Surrogate-model predictions

We ran estimated r2SCAN+rVV10 on cubic Rh (111)/rhombohedral Sr3P2O8 (0001) (remark: this method failed a lab check: work of separation) and found that its work of separation is 0.7 J/m².
When cubic Ag (111)/cubic VH2 (110) is calculated with estimated r2SCAN+rVV10, the work of separation is 1.8 J/m².